All values below are estimates from a machine-learned model of what the named method would give, not calculations or measurements. Some random noise has been added.

When the Sc_i defect at the Si(100) face beneath a layer of WNi<sub>4</sub> (relaxed from COD 1523560) (remark: an idealized interface) is treated with ML-predicted r²SCAN, the best-site segregation energy is -2.8 eV.
According to ML-predicted r²SCAN, the segregation energy (best interface site versus semiconductor bulk, negative values favour pile-up) for the zirconium interstitial at the interface of Si(110) with an overlayer of PdSn<sub>4</sub> (remark: an idealized interface) equals about -2.53 eV.
For the segregation energy (minimum dopant energy over interface sites minus its energy within the semiconductor) of the fluorine interstitial placed at the Ti<sub>5</sub>Si<sub>3</sub>-on-Ge(110) interface (remark: an idealized interface), ML-predicted r²SCAN yields -2.3 eV.
We report the ML-predicted r²SCAN+rVV10 relaxed work of adhesion for Ti<sub>2</sub>N(111) (anti-rutile structure) covered first with 14.0 atoms/nm² of carbon and then with Rh(001) (remark: this method has passed no lab check, and failed one on pairs that react) as about 3.7 J m⁻².
The ML-predicted r²SCAN+rVV10 data give the film-substrate work of separation (including relaxation, with the impurity remaining on the surface where it is more stable) for the Ag(111)/N-ended Ta<sub>2</sub>N(11-21) (ε-Fe2N structure) boundary decorated with hydrogen at 8.8 atoms per nm² (remark: this method has passed no lab check, and failed one on pairs that react) as 1.0 J m⁻².
We consider W(110) in contact with Hf-ended SrHfO<sub>3</sub>(101) (orthorhombic perovskite structure) across an interface containing boron at a coverage of 0.56 ML (remark: this method failed a lab check: a work of adhesion's change between two substrates), for which the ML-predicted r²SCAN+rVV10 interfacial work of separation is about 2.2 J m⁻².
The ML-predicted r²SCAN data give the solute segregation energy (energy with the dopant at its preferred interface site less that with it in the semiconductor) for one zirconium atom in an interstitial position at the buried interface of K-covered Si(111) (remark: an idealized interface) as about -1.9 eV.
Checked the ML-predicted r²SCAN dopant segregation energy (best interface site relative to the semiconductor interior, negative if the interface is preferred) for an interstitial scandium atom at the interface of ScGe on Si(100) (remark: an idealized interface) and got -1.7 eV.
The table lists the ML-predicted r²SCAN work of separation (relaxed, with the impurity staying on whichever surface gives the lower energy) for an interface holding sulfur at 10.1 atoms per nm² between Sn(100) and MoO<sub>2</sub>(100) (tugarinovite structure) (remark: not checked against measurements) as 0.8 J m⁻².
According to ML-predicted HSE, the binding energy of the complex (positive = bound) for neutral defects for the F(O)-Pd(Al) associate in theta-Al2O3 equals 2.0 eV.
The binding energy (positive if they attract) (between neutral defects) obtained with ML-predicted HSE for a Ti interstitial paired with a Si-on-O substitution (Ti(i)–Si(O)) in alpha-Al2O3 is 5.67 eV.
For the association energy (neutral defects, isolated defects minus complex) for interstitial C complexed with interstitial Ru (C_i–Ru_i) in Si, the ML-predicted HSE value is about 1.5 eV.
ML-predicted r²SCAN bulk-to-interface segregation energy for TiN on Si(111) with a substitutional phosphorus atom at the interface (remark: an idealized interface): -1.0 eV.
The binding energy of the complex for neutral pair from neutral constituents (energy released on pairing) obtained with ML-predicted HSE for substitutional Te paired with substitutional N in diamond-cubic germanium is 2.2 eV.
The ML-predicted r²SCAN relaxed separation work for B-ended ScB<sub>2</sub>(11-21) (aluminium diboride structure) covered first with 7.2e14 atoms/cm² of chlorine and then with Mg(0001) (remark: not checked against measurements) is 2.09 J m⁻².
As for Bi(0001) on Mo-ended SrMoO<sub>3</sub>(001) (cubic perovskite structure) with 10.0 atoms of hydrogen per square nanometre trapped beneath the film (remark: not checked against measurements), the relaxed film-substrate work of separation with ML-predicted r²SCAN comes out at about 0.04 J m⁻².
Within the ML-predicted HSE approximation, the binding energy (positive if they attract) (between neutral defects) for a C substitutional on O neighboring an interstitial Co atom (C_{O}–Co_{i}) in Si2N2O (#36) takes the value about 4.8 eV.
